Task: estimate the ML-r²SCAN result for a crystalline Mo3ZrC4/amorphous ZrO2 stack (remark: a learned potential made the glass).
Answer: rigid work of separation 1.82 J m-2

Task: estimate the ML-r²SCAN result for a FePb/amorphous ZrO2 stack (remark: a learned potential made the glass).
Answer: rigid work of separation 0.16 J m-2

Task: estimate the ML-r²SCAN result for Zr3Ti on amorphous HfO2 (remark: a learned potential made the glass).
Answer: rigid work of separation 3.86 J m-2

Task: estimate the ML-r²SCAN result for crystalline SrAuN2 on amorphous ZrO2 with 7 O/nm² between them (remark: a learned potential made the glass).
Answer: rigid work of separation 2.99 J m-2

Q: What does ML-r²SCAN give for a crystalline Pt3Ni/amorphous HfO2 stack, interfacial oxygen 2 nm⁻² (remark: a learned potential made the glass)?
A: The rigid work of separation is 1.81 J m-2.

Task: estimate the ML-r²SCAN result for a crystalline CoW/amorphous ZrO2 stack, interfacial oxygen 7 nm⁻² (remark: a learned potential made the glass).
Answer: rigid work of separation 2.54 J m-2

Task: estimate the ML-r²SCAN result for an Ir3Ni/amorphous SiO2 stack (remark: a learned potential made the glass).
Answer: rigid work of separation 0.64 J m-2

Task: estimate the ML-r²SCAN result for a crystalline Ru3Zr/amorphous Al2O3 stack, interfacial oxygen 2 nm⁻² (remark: a learned potential made the glass).
Answer: rigid work of separation 2.97 J m-2

Task: estimate the ML-r²SCAN result for a N3Bi/amorphous Al2O3 stack (remark: a learned potential made the glass).
Answer: rigid work of separation 1.03 J m-2

Task: estimate the ML-r²SCAN result for an Ir3W/amorphous ZrO2 stack (remark: a learned potential made the glass).
Answer: rigid work of separation 2.32 J m-2

Q: What does ML-r²SCAN give for a largely disordered Ta3Ca/amorphous HfSiO4 stack, interfacial oxygen 7 nm⁻² (remark: a learned potential made the glass)?
A: The rigid work of separation is 2.11 J m-2.

Task: estimate the ML-r²SCAN result for a Sb3Ta/amorphous HfSiO4 stack (remark: a learned potential made the glass).
Answer: rigid work of separation 0.16 J m-2

Q: What does ML-r²SCAN give for a Hf3Ni/amorphous Al2O3 stack, interfacial oxygen 4.5 nm⁻² (remark: a learned potential made the glass)?
A: The rigid work of separation is 3.18 J m-2.

Task: estimate the ML-r²SCAN result for an In3Al/amorphous Al2O3 stack (remark: a learned potential made the glass).
Answer: rigid work of separation 0.71 J m-2

Q: What does ML-r²SCAN give for a crystalline TaRu/amorphous ZrO2 stack (remark: a learned potential made the glass)?
A: The rigid work of separation is 3.65 J m-2.

Q: What does ML-r²SCAN give for a Co3Zr/amorphous ZrO2 stack, interfacial oxygen 7 nm⁻² (remark: a learned potential made the glass)?
A: The rigid work of separation is 3.45 J m-2.

Q: What does ML-r²SCAN give for a Mg3Lu/amorphous HfO2 stack (remark: a learned potential made the glass)?
A: The rigid work of separation is 2.37 J m-2.

Task: estimate the ML-r²SCAN result for a Pt3Cr/amorphous Al2O3 stack (remark: a learned potential made the glass).
Answer: rigid work of separation 1.62 J m-2

Q: What does ML-r²SCAN give for a HfCr/amorphous SiO2 stack (remark: a learned potential made the glass)?
A: The rigid work of separation is 2.75 J m-2.

Task: estimate the ML-r²SCAN result for a crystalline Sc3Hf/amorphous ZrO2 stack, interfacial oxygen 7 nm⁻² (remark: a learned potential made the glass).
Answer: rigid work of separation 3.92 J m-2

Task: estimate the ML-r²SCAN result for an IrCu/amorphous SiO2 stack (remark: a learned potential made the glass).
Answer: rigid work of separation 0.57 J m-2

Task: estimate the ML-r²SCAN result for a TlMo/amorphous HfO2 stack (remark: a learned potential made the glass).
Answer: rigid work of separation 0.54 J m-2

Q: What does ML-r²SCAN give for largely disordered Zr3Tc on amorphous Al2O3 (remark: a learned potential made the glass)?
A: The rigid work of separation is 3.93 J m-2.

Task: estimate the ML-r²SCAN result for a crystalline PtTa/amorphous HfO2 stack, interfacial oxygen 4.5 nm⁻² (remark: a learned potential made the glass).
Answer: rigid work of separation 3.59 J m-2